Machine-learning estimates, not calculations

| Formula | Symmetry | Case | Functional | Remark | Result |
|---|---|---|---|---|---|
| θ-Al2O3 | C2/m | C on O's site next to In on Al's site | ML-estimated DFT-HSE06 | shallow levels aren't counted | charge-state transition level (2+/0) referenced to the VBM 2.33 eV |
| m-ZrO2 | - | (Mn_Zr–Na_i) defect complex | surrogate DFT-HSE06 | - | binding energy of the complex (Mn_Zr× + Na_i• → (Mn_Zr–Na_i)•, energy released on pairing) 0.34 eV |
| HfZrO4 | Pc | (Y_Hf–V_Hf) defect complex, long-range-ordered alloy | surrogate DFT-HSE06 | shallow levels aren't counted | charge-state transition level (2-/3-) referenced to the VBM 1.92 eV |
| HfSiO4 | I41/amd | (B_Hf–Sb_Hf) defect complex | estimated DFT-HSE06 | shallow levels aren't counted | charge-state transition level (2+/1+) under the CBM 7.01 eV |
| Si2N2O | Cmc21 | Sr on Si's site next to a vacancy of Si | surrogate DFT-HSE06 | - | binding energy of the complex (Sr_Si× + V_Si× → (Sr_Si–V_Si)×, energy released on pairing) 3.78 eV |
| HfO2 | Pca21 | Ru interstitial migration, polar orthorhombic, charge state +3 | surrogate DFT-HSE06 | - | migration barrier 3.31 eV |
| 2H-MoS2 | - | (Ca_Mo–Ga_Mo) defect complex | surrogate DFT-HSE06 | - | binding energy of the complex (Ca_Mo× + Ga_Mo× → (Ca_Mo–Ga_Mo)×, energy released on pairing) 1.12 eV |
| 2H-WSe2 | - | (F_Se–Mn_W) defect complex | estimated DFT-HSE06 | shallow levels aren't counted | charge-state transition level (0/1-) referenced to the VBM 1.34 eV |
| zinc-blende GaP | F-43m | In on Ga's site next to Ti on Ga's site | surrogate DFT-HSE06 | - | binding energy of the complex (In_Ga× + Ti_Ga× → (In_Ga–Ti_Ga)×, energy released on pairing) 0.06 eV |
| diamond cubic Si | Fd-3m | C on Si's site next to P on Si's site | ML-predicted DFT-HSE06 | - | binding energy of the complex (C_Si× + P_Si• + 2 e⁻ → (C_Si–P_Si)′, energy released on pairing) 0.17 eV |
| 4H-SiC | - | (Cr_C–Ti_Si) defect complex | surrogate DFT-HSE06 | - | binding energy of the complex (Cr_C• + Ti_Si× → (Cr_C–Ti_Si)•, energy released on pairing) 0.75 eV |
| β-Si3N4 | P63/m | As on N's site next to Lu on Si's site | ML-predicted DFT-HSE06 | shallow levels aren't counted | charge-state transition level (0/1-) referenced to the VBM 2.33 eV |